These calculated values have been blurred a little, so none is exact

approximate HSE06 run on θ-Al2O3, Mg_{Al}–V_{Al} center (remark: Mg_Al–v_Al can rearrange into a lower defect) finished: (1-/2-) thermodynamic transition level above the valence band edge = 1.12 eV
approximate HSE06 run on wurtzite AlN (P63mc), Ca on Al's site next to Hf on Al's site finished: binding energy (Ca_{Al} (q = -1) + Hf_{Al} (q = 0) -> (Ca_{Al}-Hf_{Al}) (q = -1), positive means attraction) = -0.04 eV
approximate HSE06 run on α-quartz SiO2 (P3221), Al on Si's site next to Sn on Si's site finished: binding energy (Al_{Si} (q = -1) + Sn_{Si} (q = 0) -> (Al_{Si}-Sn_{Si}) (q = -1), positive means attraction) = -0.19 eV
approximate HSE06 run on beta-Ga2O3 (C2/m), S on O's site next to S on O's site finished: (2+/0) thermodynamic transition level above the valence band edge = 2.24 eV
approximate HSE06 run on rhombohedral LaAlO3, Sr_{La}–V_{O} center finished: (0/1-) thermodynamic transition level above the valence band edge = 4.21 eV
approximate r2SCAN run on GaN (P63mc), In migration by the vacancy mechanism, wurtzite, on Ga's site, paired with a vacancy of Ga, charge -3 finished: migration barrier within the (0 0 1) plane = 2.12 eV
approximate HSE06 run on 4H-SiC, F_{C}–Ge_{Si} center finished: binding energy (EF = Ev + Eg/2, positive means attraction) = 0.22 eV
approximate HSE06 run on zinc-blende GaAs (F-43m, #216), Se_{As}–Sn_{Ga} center finished: binding energy (Se_{As} (q = +1) + Sn_{Ga} (q = +1) -> (Se_{As}-Sn_{Ga}) (q = +2), positive means attraction) = -0.58 eV